{"formula": "Ca5SnS6", "sg": "C2/m", "xc": "ML-r²SCAN+rVV10", "Debye temperature TD [K]": 421}
{"formula": "GdAu2O4", "sg": "I4_1/a", "xc": "ML-r²SCAN", "Debye temperature TD [K]": 315}
{"formula": "CuPd2PtO6", "sg": "P21/m", "xc": "ML-r²SCAN", "Debye temperature TD [K]": 395}
{"formula": "SrGe2O5", "sg": "Pnma", "xc": "ML-r²SCAN", "Debye temperature TD [K]": 434}
{"formula": "Sc12Cu6Ir3PtAu2", "sg": "P2/m", "xc": "ML-r²SCAN", "Debye temperature TD [K]": 300}
{"formula": "Ca5FeGe6O18", "sg": "P-1", "xc": "ML-r²SCAN+U", "Debye temperature TD [K]": 511}
{"formula": "Rb2MnS2", "sg": "Ibam", "xc": "ML-r²SCAN+rVV10", "Debye temperature TD [K]": 186}
{"formula": "Mg4ZnTi3", "sg": "P4/mmm", "xc": "ML-r²SCAN", "Debye temperature TD [K]": 432}
{"formula": "SrInSi3Ni2Ru2", "sg": "P4/nmm", "xc": "ML-r²SCAN", "Debye temperature TD [K]": 402}
{"formula": "Ti4CrZn3", "sg": "P4/mmm", "xc": "ML-r²SCAN", "Debye temperature TD [K]": 414}
{"formula": "CuAuGe2", "sg": "Cmcm", "xc": "ML-r²SCAN", "Debye temperature TD [K]": 193}
{"formula": "Sc4GaBiC2", "sg": "P-6m2", "xc": "ML-r²SCAN", "Debye temperature TD [K]": 417}
{"formula": "Gd3ONS2", "sg": "Pnma", "xc": "ML-r²SCAN", "Debye temperature TD [K]": 313}
{"formula": "VCr7Si", "sg": "R3", "xc": "ML-r²SCAN", "Debye temperature TD [K]": 602}
{"formula": "BaFe8", "sg": "I4/m", "xc": "ML-r²SCAN", "Debye temperature TD [K]": 312}
{"formula": "Sr5Ca2Zn", "sg": "Pbam", "xc": "ML-r²SCAN", "Debye temperature TD [K]": 151}
{"formula": "Na3AsSe4", "sg": "I-43m", "xc": "ML-r²SCAN", "Debye temperature TD [K]": 146}
{"formula": "SrZn2As2", "sg": "P-3m1", "xc": "ML-r²SCAN", "Debye temperature TD [K]": 306}
{"formula": "Ag3GeBi2", "sg": "Cmcm", "xc": "ML-r²SCAN", "Debye temperature TD [K]": 150}
{"formula": "CaIrAl3", "sg": "Cmcm", "xc": "ML-r²SCAN", "Debye temperature TD [K]": 354}
{"formula": "Ba3CaLa2Te2S4", "sg": "Pmm2", "xc": "ML-r²SCAN+rVV10", "Debye temperature TD [K]": 252}
{"formula": "FeGaAu", "sg": "C2/m", "xc": "ML-r²SCAN", "Debye temperature TD [K]": 229}
{"formula": "Sr2MgIn3Pt4", "sg": "P-4m2", "xc": "ML-r²SCAN", "Debye temperature TD [K]": 160}
{"formula": "Pa2H2SeS2", "sg": "R-3m", "xc": "ML-r²SCAN+rVV10", "Debye temperature TD [K]": 247}
{"formula": "C6H12MnO14As2", "sg": "P-1", "xc": "ML-r²SCAN+U+rVV10", "Debye temperature TD [K]": 383}
{"formula": "Sr2Cr2CoSbO11", "sg": "P-1", "xc": "ML-r²SCAN+U", "Debye temperature TD [K]": 399}
{"formula": "KLiS", "sg": "P4/nmm", "xc": "ML-r²SCAN", "Debye temperature TD [K]": 367}
{"formula": "LaNiPdBi2", "sg": "P4/nmm", "xc": "ML-r²SCAN", "Debye temperature TD [K]": 191}
{"formula": "Pt3SnS2", "sg": "Cmcm", "xc": "ML-r²SCAN", "Debye temperature TD [K]": 214}
{"formula": "AgSb8Se12", "sg": "R-3m", "xc": "ML-r²SCAN+rVV10", "Debye temperature TD [K]": 183}
{"formula": "Mn3CoGe4", "sg": "R3", "xc": "ML-r²SCAN", "Debye temperature TD [K]": 377}
{"formula": "ScMgNiIr", "sg": "F-43m", "xc": "ML-r²SCAN", "Debye temperature TD [K]": 329}